Within ML-HSE06 + SOC, Zn0.5625Cd0.4375Se/MgSe on InP0.9375Sb0.0625(110) (remark: this method failed a lab check) is found to have a hole barrier from the first layer into the second of 0.9 eV.

Within ML-HSE06 + SOC, the junction between GaSb0.875As0.125 and AlSb0.375As0.625, pseudomorphic on InAs(001) (remark: this method failed a lab check) is found to have a hole barrier from the first layer into the second of 0.6 eV.

the junction between Ga0.125In0.875As and Al0.25Ga0.75As0.125Sb0.875, pseudomorphic on In0.625Al0.375As(001) was studied in ML-HSE06 + SOC (remark: this method failed a lab check), where its hole barrier from the first layer into the second equals -0.5 eV.

Al0.75Ga0.25As/Al0.625Ga0.375As0.6875P0.3125 on Ge(110) was studied in ML-HSE06 + SOC (remark: this method failed a lab check), where its hole barrier from the first layer into the second equals 0.0 eV.

the junction between Ga0.6875In0.3125P and Ga0.9375Al0.0625P, pseudomorphic on Al0.9375Ga0.0625P(110) was studied in ML-HSE06 + SOC (remark: this method failed a lab check), where its hole barrier from the first layer into the second equals 0.2 eV.

Within ML-HSE06 + SOC, the junction between Ga0.75In0.25Sb and Ga0.5In0.5Sb, pseudomorphic on InP(110) (remark: this method failed a lab check) is found to have a hole barrier from the first layer into the second of -0.1 eV.

the junction between GaP0.625As0.375 and In0.25Ga0.75As0.75P0.25, pseudomorphic on GaAs(110) was studied in ML-HSE06 + SOC (remark: this method failed a lab check), where its hole barrier from the first layer into the second equals -0.2 eV.

Within ML-HSE06 + SOC, the junction between Ga0.6875Al0.3125Sb and In0.4375Ga0.5625As0.8125P0.1875, pseudomorphic on InP(110) (remark: this method failed a lab check) is found to have a hole barrier from the first layer into the second of 0.8 eV.